Values estimated by a neural network for possibly hypothetical materials (not first-principles results)

a-Se-Ge-S-Te (15 at.% Ge, 10 at.% S and 3 at.% Te, balance Se) was studied in ML-r2SCAN meta-GGA (remark: a learned potential made the glass), where its static dielectric constant equals 8.

amorphous Ge68B26Zr6 oxide was studied in ML-r2SCAN with HSE06's shift (remark: a learned potential made the glass; this method failed a lab check), where its estimated Tauc gap equals 5.4 eV.

Within ML-HSEsol, CaBr2Cl4 [Imma] is found to have a static permittivity of 11.

Within ML-r2SCAN with HSE06 band edges, the Cu_P defect in B2 Cu1 P5 [I4̄2m] (remark: further charges may be stable) is found to have a transition level above valence band (+1/0) of 0.2 eV.